The numbers that follow are not calculations or measurements: all are machine-learned estimates of what the specified method would give. Some random noise has been added.

With exchange and correlation described by ML-HSE06, the neutral-interstitial binding energy for the complex formed when N at an interstitial site joins the vacancy-dopant cluster Se4V in Si is 0.0 eV.
Density functional theory with ML-HSE06 puts the neutral-pair binding energy for O substituting for Si adjacent to substitutional Mg in Si at 2.7 eV.
In this work, the interstitial detachment energy (cost of moving the added interstitial far from the cluster, all species neutral) for one Ti atom in an interstitial position trapped by a dopant-vacancy complex of composition SnV in Si at the ML-HSE06 level is about 2.31 eV.
The ML-HSE06 result for the interstitial-to-cluster binding energy of a single Sn3V defect in Si (Fd-3m) with one S atom in an interstitial position attached (remark: all defects neutral) is about 3.4 eV.
Note that the ML-HSE06 total association energy (energy released when the vacancy and all dopants come together, all species neutral) for a single In2Se2V defect in Si is 8.05 eV.
In ML-HSE06, the neutral-pair binding energy associated with substitutional H on the Ge site with the Y-on-Ge substitution as its nearest neighbour in SiGe (F-43m) is 2.60 eV.
Based on ML-HSE06, the neutral complex binding energy for the Ni-on-Si substitution immediately neighbouring one Cu atom in an interstitial position in SiGe, ordered as zinc blende (the real alloy is random) is estimated at 1.9 eV.
In the ML-HSE06 description of the complex formed when an extra Ag atom between lattice sites joins a single ZnV defect in Ge (Fd-3m) (remark: all defects neutral), the interstitial trapping energy is 3.6 eV.
The ML-HSE06 data give the overall binding energy for the As3NV cluster in silicon (remark: all defects neutral) as 7.76 eV.
When a complex of N substituting for Ge and the Nb_i defect at nearest-neighbour separation in SiGe, ordered as zinc blende (the real alloy is random) is treated with ML-HSE06, the association energy (energy released on pairing, with all species neutral) is 1.8 eV.
With the ML-HSE06 functional, the pair binding strength (energy by which the neutral pair lies below its separate neutral constituents) for a complex of Hf substituting for Ge and one Au atom in an interstitial position at nearest-neighbour separation in SiGe, ordered as zinc blende (the real alloy is random) works out to 3.1 eV.
The short answer is that the ML-HSE06 pairing energy (isolated neutral defects minus neutral pair, positive if bound) for an interstitial B atom paired with the Sn_Ge substitutional defect at nearest-neighbour distance in SiGe is 0.0 eV.
Density functional theory with ML-HSE06 puts the defect-defect binding energy for Bi substituting for Si paired with the Y-on-Ge substitution at nearest-neighbour distance in SiGe (remark: all defects neutral) at 2.3 eV.
In the case of one Ru atom in an interstitial position trapped by the vacancy-dopant cluster Sn3V in germanium (remark: all defects neutral), the binding energy of the added interstitial from ML-HSE06 is about 2.3 eV.
Note that the ML-HSE06 cluster binding energy (isolated neutral vacancy and dopants minus the neutral cluster) for the dopant-decorated vacancy Zn2As2V in silicon is about 7.18 eV.
ML-HSE06 capture energy (drop in energy on adding one neutral interstitial to the neutral cluster) for an extra Zr atom between lattice sites trapped by a vacancy whose nearest neighbours include two Bi in germanium: 2.1 eV.
